{"formula": "NaSnHF6", "sg": "P1", "xc": "ML-HSE06", "estimated band gap [eV]": 7.52}
{"formula": "BeBi₂Se₄", "sg": "No. 62", "xc": "ML-DD-r2SCANH with spin-orbit coupling", "estimated band gap [eV]": 1.35}
{"formula": "Li₂WO₄·H₂O", "sg": "No. 33", "xc": "ML-HSE06", "estimated band gap [eV]": 6.87}
{"formula": "ZnCd3Ga16Sb16Te4", "sg": "Pnma", "xc": "ML-HSE06 with spin-orbit coupling", "estimated band gap [eV]": 0.59}
{"formula": "Sr₄Be₅Zn₅Te₆Se₈", "sg": "No. 1", "xc": "ML-G0W0 with spin-orbit coupling", "estimated band gap [eV]": 3.07}
{"formula": "Ag2MgSnTeSe3", "sg": "Cm", "xc": "ML-HSE06", "estimated band gap [eV]": 0.87}
{"formula": "SrLa₂Te₄", "sg": "No. 10", "xc": "ML-HSE06", "estimated band gap [eV]": 1.54}
{"formula": "Ba₄CrGe₅O₁₅", "sg": "No. 12", "xc": "ML-HSE06", "estimated band gap [eV]": 2.30}
{"formula": "Ba₄Sr₂Os₃W₃O₁₈", "sg": "No. 12", "xc": "ML-HSE06", "estimated band gap [eV]": 1.27}
{"formula": "Ca₃MoN₄", "sg": "No. 31", "xc": "ML-HSE06", "estimated band gap [eV]": 3.69}
{"formula": "Zn₂InSbP₄", "sg": "No. 31", "xc": "ML-HSE06", "estimated band gap [eV]": 1.60}
{"formula": "SmNa₂O₄", "sg": "No. 15", "xc": "ML-HSE06", "remark": "4f levels left out", "estimated band gap [eV]": 3.87}
{"formula": "SrZnSnGe2", "sg": "I4mm", "xc": "ML-HSE06", "estimated band gap [eV]": 0.00}
{"formula": "Rb₂MgSiS₄", "sg": "No. 70", "xc": "ML-HSE06", "estimated band gap [eV]": 4.36}
{"formula": "CuMn(AsO4)2", "sg": "P1", "xc": "ML-HSE06", "estimated band gap [eV]": 2.14}
{"formula": "PbLa₁₀S₁₆", "sg": "No. 81", "xc": "ML-HSE06", "estimated band gap [eV]": 2.30}
{"formula": "BaUVO6", "sg": "P-31c", "xc": "ML-HSE06", "estimated band gap [eV]": 2.81}
{"formula": "Zn₂WO₄", "sg": "No. 44", "xc": "ML-HSE06", "estimated band gap [eV]": 1.25}
{"formula": "SnP₃O₉", "sg": "No. 188", "xc": "ML-HSE06", "estimated band gap [eV]": 0.57}
{"formula": "NH4V3O8", "sg": "P21/m", "xc": "ML-DD-r2SCANH with spin-orbit coupling", "estimated band gap [eV]": 4.25}
{"formula": "Ca₃Sc₂O₆", "sg": "No. 64", "xc": "ML-HSE06", "estimated band gap [eV]": 4.77}
{"formula": "YMg₂ScIn₂Te₄S₄", "sg": "No. 74", "xc": "an ML model of an optimally tuned hybrid with spin-orbit coupling", "estimated band gap [eV]": 1.44}
{"formula": "Fr₂AsSeS₄", "sg": "No. 15", "xc": "ML-HSE06", "estimated band gap [eV]": 2.24}
{"formula": "Sr₄Sn₇GeTe₁₂", "sg": "No. 2", "xc": "ML-HSE06", "estimated band gap [eV]": 1.04}
{"formula": "Fe3F4", "sg": "Pbcn", "xc": "ML-HSE06", "estimated band gap [eV]": 2.46}
{"formula": "Ni2(NO3)3", "sg": "C2/m", "xc": "ML-HSE06", "estimated band gap [eV]": 3.31}
{"formula": "Sn23O44", "sg": "P2/m", "xc": "ML-HSE06", "estimated band gap [eV]": 0.95}
{"formula": "Tb₂Mn₂O₃Se₂", "sg": "No. 139", "xc": "ML-HSE06", "remark": "4f levels left out", "estimated band gap [eV]": 2.51}
{"formula": "Ag₁₆Ca₈FeSn₇Se₈S₂₄", "sg": "No. 8", "xc": "ML-HSE06", "estimated band gap [eV]": 0.54}
{"formula": "NaGaSiO4", "sg": "P1", "xc": "ML-HSE06", "estimated band gap [eV]": 5.77}
{"formula": "Mg2SiSe4", "sg": "I-4", "xc": "ML-HSE06", "estimated band gap [eV]": 3.34}
{"formula": "C₃H₃IO₂", "sg": "No. 64", "xc": "ML-HSE06", "estimated band gap [eV]": 3.64}